| crystal | space group | case | method | migration barrier Em [eV] |
|---|---|---|---|---|
| Co4LaB | P6/mmm | migration of the Co vacancy, path: the easiest | ML-r2SCAN on a learned potential's paths | 1.4 |
| SrNi2GaP3O12 | Pbam | diffusion of interstitial Sr, ion charge: 2, path: the easiest | ML-HSE06 on a learned potential's paths | 1.8 |
| magnesium selenide (MgSe) | P63mc | diffusion of interstitial Mg, ion charge: 2, path: the easiest | ML-r2SCAN+rVV10 on a learned potential's paths | 0.7 |
| apatite calcium fluoride phosphate | - | migration of the Ca vacancy, ion charge: 2, path: the easiest | ML-HSE06 on a learned potential's paths | 1.4 |
| strontium nitrate (Sr(NO3)2) | P21/c | migration of the Sr vacancy, ion charge: 2, path: the easiest | ML-HSE06 on a learned potential's paths | 1.6 |
| calcium selenide (CaSe) | Fm-3m | migration of the Ca vacancy, ion charge: 2, path: the easiest | ML-HSE06 on a learned potential's paths | 1.8 |
| Ba2Nb6O15(TeO3)2 | C2/m | Ba migration by the interstitial mechanism, charge: 2, path: the easiest | ML-HSE06 on a learned potential's paths | 3.9 |
| Ba4CaC4N8F2 | P21/c | migration of the F vacancy, ion charge: -1, path: the easiest | ML-HSE06 on a learned potential's paths | 1.7 |
| BaAgGaGe2 | I-4m2 | Ga migration by the interstitial mechanism, path: the easiest | ML-r2SCAN on a learned potential's paths | 0.4 |
| ordered Hg0.4Cd0.6Se0.2S0.8 | I-4m2 | diffusion of interstitial Cd, ion charge: 2, path: the easiest | ML-r2SCAN+rVV10 on a learned potential's paths | 0.4 |
| brownmillerite-type dicalcium aluminate | - | migration of the Ca vacancy, ion charge: 2, path: the easiest | ML-HSE06 on a learned potential's paths | 1.7 |
| Sc2CdO4 | Pnma | migration of the Cd vacancy, ion charge: 2, path: the easiest | ML-HSE06 on a learned potential's paths | 0.6 |
| LiHoTe2 | R-3m | Li migration by the interstitial mechanism, charge: 2, path: the easiest | ML-HSE06 on a learned potential's paths | 0.5 |
| BeO | F-43m | O migration by the vacancy mechanism, charge: -2, path: the easiest | ML-HSE06 on a learned potential's paths | 2.6 |
| OBiS | P213 | migration of the S vacancy, ion charge: -2, path: the easiest | ML-r2SCAN on a learned potential's paths | 0.9 |
| GaSbS3 | Pnma | migration of the S vacancy, ion charge: -2, path: the easiest | ML-r2SCAN+rVV10 on a learned potential's paths | 0.8 |
| Co7ScBa4O16 | P-3 | migration of the Ba vacancy, ion charge: 2, path: the easiest | ML-HSE06 on a learned potential's paths | 1.7 |
| BaWO4 | I41/a | Ba migration by the interstitial mechanism, charge: 2, path: the easiest | ML-r2SCAN on a learned potential's paths | 0.2 |
| Tm2Te2S | R-3m | Tm migration by the interstitial mechanism, charge: 3, path: the easiest | ML-HSE06 on a learned potential's paths | 1.8 |
| CaGeO4 | P-1 | migration of the Ca vacancy, ion charge: 2, path: the easiest | ML-HSE06 on a learned potential's paths | 1.7 |
| Tl3GeTe2 | P-3m1 | migration of the Te vacancy, path: the easiest | ML-r2SCAN on a learned potential's paths | 1.0 |
| Cr7InBa8F40 | P1 | migration of the F vacancy, ion charge: -1, path: the easiest | ML-r2SCAN+U on a learned potential's paths | 0.4 |
| BiTmTe3 | R3c | Te migration by the vacancy mechanism, charge: -2, path: the easiest | ML-HSE06 on a learned potential's paths | 1.0 |
| AlPd5Se | P4/mmm | migration of the Se vacancy, path: the easiest | ML-r2SCAN on a learned potential's paths | 2.2 |